# Properties predicted by machine learning for possibly hypothetical materials (not first-principles results)

Within ML-HSE06, the calcium lanthanum gallium antimonide Ca₃LaGaSb₄ in Pmn2₁ is found to have a ΔH_f of -1.1 eV per atom.
Within ML-r2SCAN, Zr₅Ru₄Cu intermetallic in P4/mmm (remark: without LO-TO splitting) is found to have a highest optical phonon frequency at Γ of 249 cm^-1.
TaScSiYOxNy glass (Ta:Sc:Si:Y = 39:32:21:8, O:N = 77:23) was studied in an ML model of a learned potential, where its density equals 5.6 g/cm3.
Within ML-r²SCAN+rVV10 with HSE06 band edges, Zr (0001) in contact with La-ended La₂SiO₅ (010) (X1 oxyorthosilicate type) is found to have an n-SBH of 1.5 eV.
Within ML-r2SCAN, Na₂B₂F₉ in P-3 is found to have an electronic dielectric constant of 1.9.
Within ML-r2SCAN, neutral V_O in cesium rubidium zinc oxide Cs₂Rb₄Zn₂O₅ in C2/m (in the oxygen-rich limit) is found to have an E_f of 3.7 eV.
Within ML-r²SCAN+rVV10, C26H34I2N6Ni in P-1 is found to have an effective mass (holes) of 15 m₀.
AlHfTaOxNy glass (Al:Hf:Ta = 48:37:15, O:N = 77:23) was studied in ML-r2SCAN (remark: a learned potential made the glass), where its static relative permittivity ε_r equals 16.